A fitted model's guesses for possibly hypothetical materials (not simulated directly)

| Crystal | Theory | Remark | Schottky barrier to the conduction band [eV] |
|---|---|---|---|
| Im-3m Cr(111) on R-3m RbLaS2(10-14) | ML-r2SCAN+rVV10 with HSE06 band edges | this method failed a lab check | 0.49 |
| P-31m Ta2N(10-10) on P63/mmc Sc2O2S(0001) | ML-r2SCAN+rVV10 with HSE06 band edges | this method failed a lab check | 0.73 |
| titanium nitride (100) (Fm-3m) contact to indium oxyfluoride (100) (Fddd) | ML-r2SCAN+rVV10 with HSE06 band edges | this method failed a lab check | -0.42 |
| Ti<sub>2</sub>AlN(0001) (P6<sub>3</sub>/mmc) contact to KLaO<sub>2</sub>(10-14) (R-3m), fit 3 | ML-r2SCAN+rVV10 with HSE06 band edges | this method failed a lab check | 0.99 |
| Ba<sub>3</sub>SnO(111) (Pm-3m) contact to AgCd<sub>2</sub>GaS<sub>4</sub>(100) (Pmn2<sub>1</sub>) | ML-r2SCAN+rVV10 with HSE06 band edges | this method failed a lab check | 0.17 |
| zirconium pentatelluride (021) (Cmcm) contact to calcium oxide (100) (Fm-3m) | ML-r2SCAN+rVV10 with HSE06 band edges | this method failed a lab check | 4.02 |
| rhodium(110) (Fm-3m) contact to bismuth telluride (0001) (R-3m) | ML-r2SCAN+rVV10 with HSE06 band edges | this method failed a lab check | -0.46 |
| molybdenum phosphide (0001) (P-6m2) contact to gallium antimonide (110) (F-43m) | ML-r2SCAN+rVV10 with HSE06 band edges | this method failed a lab check | 0.49 |
| dimolybdenum carbide (010) (Pbcn) contact to cesium azide (110) (I4/mcm) | ML-r2SCAN+rVV10 with HSE06 band edges | this method failed a lab check | 2.48 |
| NbGa<sub>3</sub>(001) (I4/mmm) contact to tungsten disulfide (0001) (P6<sub>3</sub>/mmc) | ML-r2SCAN+rVV10 with HSE06 band edges | this method failed a lab check | 0.53 |
| Pt<sub>3</sub>Ge(101) (I4/mcm) contact to rubidium bromide (100) (Fm-3m), fit 2 | ML-r2SCAN+rVV10 with HSE06 band edges | this method failed a lab check | 2.51 |
| P-3m1 TiSe2(0001) on P-3m1 CaCd2Sb2(01-11), fit 4 | ML-r2SCAN+rVV10 with HSE06 band edges | this method failed a lab check | 0.92 |
| aluminum(100) (Fm-3m) contact to InGaAs<sub>2</sub>(001) (P-4m2) [zincblende (100)] | ML-r2SCAN+rVV10 with HSE06 band edges | this method failed a lab check | 0.16 |
| C2/c Cu6Sn5(110) on Pbam Bi2Al4O9(010) | ML-r2SCAN+rVV10 with HSE06 band edges | this method failed a lab check | 0.99 |
| gold(111) (Fm-3m) contact to cadmium silicon arsenide (110) (I-42d) | ML-r2SCAN+rVV10 with HSE06 band edges | this method failed a lab check | 0.75 |
| magnesium(0001) (P6<sub>3</sub>/mmc) contact to lead titanate (100) (P4mm) | ML-r2SCAN+rVV10 with HSE06 band edges | this method failed a lab check | 0.19 |
| indium(101) (I4/mmm) contact to germanium selenide (100) (Pnma) | ML-r2SCAN+rVV10 with HSE06 band edges | this method failed a lab check | 0.56 |
| Sb<sub>2</sub>Te(0001) (P-3m1) contact to cadmium selenide (110) (F-43m) | ML-r2SCAN+rVV10 with HSE06 band edges | this method failed a lab check | 0.13 |
| silver(100) (Fm-3m) contact to AlGaN<sub>2</sub>(100) (Pmc2<sub>1</sub>) [wurtzite (11-20)], fit 2 | ML-r2SCAN+rVV10 with HSE06 band edges | this method failed a lab check | 2.04 |
| P-6m2 ZrTe(11-20) on P-3m1 HfSe2(0001) | ML-r2SCAN+rVV10 with HSE06 band edges | this method failed a lab check | 0.16 |
| P21/c MoO2(10-1) on R-3m GeSb2Te4(0001) | ML-r2SCAN+rVV10 with HSE06 band edges | this method failed a lab check | 0.34 |
| I4/mmm WSi2(001) on Cc Cu2GeSe3(010) | ML-r2SCAN+rVV10 with HSE06 band edges | this method failed a lab check | -0.02 |
| Pmmn TaNi3(100) on Pnma LaYO3(001), fit 3 | ML-r2SCAN+rVV10 with HSE06 band edges | this method failed a lab check | 2.64 |
| P-3m1 TiTe2(0001) on F-43m BAs(110) | ML-r2SCAN+rVV10 with HSE06 band edges | this method failed a lab check | 1.30 |
| Pm-3m MgPd(100) on R-3m CdCl2(0001), fit 2 | ML-r2SCAN+rVV10 with HSE06 band edges | this method failed a lab check | 0.26 |
| molybdenum phosphide (10-10) (P-6m2) contact to lanthanum phosphide (100) (Fm-3m) | ML-r2SCAN+rVV10 with HSE06 band edges | this method failed a lab check | -0.36 |
| titanium monosilicide (110) (Pnma) contact to zinc tungstate (010) (P2/c) | ML-r2SCAN+rVV10 with HSE06 band edges | this method failed a lab check | 0.34 |
| LuPd(110) (Pm-3m) contact to germanium(111) (Fd-3m), fit 3 | ML-r2SCAN+rVV10 with HSE06 band edges | this method failed a lab check | 0.59 |
| I4/mmm ZrH2(101) on Pn-3m SiC2N4(100) | ML-r2SCAN+rVV10 with HSE06 band edges | this method failed a lab check | 2.86 |
| MgAu(100) (Pm-3m) contact to 4H silicon carbide (11-20) | ML-r2SCAN+rVV10 with HSE06 band edges | this method failed a lab check | 1.71 |
| I4/mmm Mn2Au(001) on P-3m1 CaMg2As2(10-11) | ML-r2SCAN+rVV10 with HSE06 band edges | this method failed a lab check | 0.69 |
| thorium monophosphide (100) (Fm-3m) contact to barium orthostannate (001) (I4/mmm) | ML-r2SCAN+rVV10 with HSE06 band edges | this method failed a lab check | 0.23 |